Surrogate-model predictions

We ran surrogate DFT-r2SCAN on Sb migration by the interstitial mechanism in Sc2O3 (Ia-3) (bixbyite, charge -1) and found that its migration barrier is 1.23 eV.